At the ML-r2SCAN with HSE06 band edges level, the silicon vacancy (V_Si) in La2SiO5 (Cmc2_1) (remark: further charges may be stable) shows a transition level above valence band (0/-1) of 2.15 eV.